1. Nb₃GdO₉ (space group C2/m), 300 K: ML-r2SCAN four phonon percent of heat carrying phonons scattering 9.2
2. MgAl2Ge2O8 (space group P-3), at 300 K: ML-r2SCAN four phonon percent of heat carrying phonons scattering 6.4
3. Ga₂BeSiAs₄ (space group I4̄2m), 300 K: ML-r2SCAN four phonon percent of heat carrying phonons scattering 7.7
4. MoBaO₄ (space group I4₁/a), 300 K: ML-r2SCAN four phonon percent of heat carrying phonons scattering 10.0
5. SnAl₂MgO₆ (space group P1), 300 K: ML-r2SCAN four phonon percent of heat carrying phonons scattering 2.48
6. ZnFeRhO4 (space group Imma), at 300 K: ML-r²SCAN+U four phonon percent of heat carrying phonons scattering 4.89
7. RuLi₄SbO₆ (space group C2), 300 K: ML-r2SCAN four phonon percent of heat carrying phonons scattering 12.1
8. V₃Ta₃Ti₂O₁₆ (space group I4̄), 300 K: ML-r2SCAN four phonon percent of heat carrying phonons scattering 5.8
9. CaLuAgTe3 (space group R3m), at 300 K: ML-r²SCAN+rVV10 four phonon percent of heat carrying phonons scattering 16.2
10. Ga₅Fe₃O₁₂ (space group Ia3̄d), 300 K: ML-r2SCAN four phonon percent of heat carrying phonons scattering 8.8
11. TbTaS4 (space group C2/c), at 300 K: ML-r2SCAN four phonon percent of heat carrying phonons scattering 6.8
12. SrFe₂P₄O₁₄ (space group P1̄), 300 K: ML-r²SCAN+U four phonon percent of heat carrying phonons scattering 13.5
13. YBiTeO4 (space group Pnma), at 300 K: ML-r2SCAN four phonon percent of heat carrying phonons scattering 7.5
14. SrMg3Ge4O12 (space group C2), at 300 K: ML-r2SCAN four phonon percent of heat carrying phonons scattering 6.6
15. InSbS₄ (space group P2/m), 300 K: ML-r²SCAN+rVV10 four phonon percent of heat carrying phonons scattering 4.99
16. InCdTlCs₂As₆ (space group Pc), 300 K: ML-r²SCAN+rVV10 four phonon percent of heat carrying phonons scattering 13.8
17. Nd₅Rb₃K₂Te₁₀ (space group Fd3̄m), 300 K: ML-r²SCAN+rVV10 four phonon percent of heat carrying phonons scattering 8.7
18. Al2(NaAsO3)3 (space group P63/m), at 300 K: ML-r2SCAN four phonon percent of heat carrying phonons scattering 14.4
19. CrCaSi₄O₁₀ (space group P4/ncc), 300 K: ML-r²SCAN+U four phonon percent of heat carrying phonons scattering 26.3
20. V₃BiO₉ (space group C222₁), 300 K: ML-r2SCAN four phonon percent of heat carrying phonons scattering 31.0
21. SnCa₅S₆ (space group C2/m), 300 K: ML-r²SCAN+rVV10 four phonon percent of heat carrying phonons scattering 14.7
22. PrTa3O9 (space group C2/c), at 300 K: ML-r2SCAN four phonon percent of heat carrying phonons scattering 7.0
23. Pt₂SrS₃ (space group P4₁2₁2), 300 K: ML-r2SCAN four phonon percent of heat carrying phonons scattering 14.3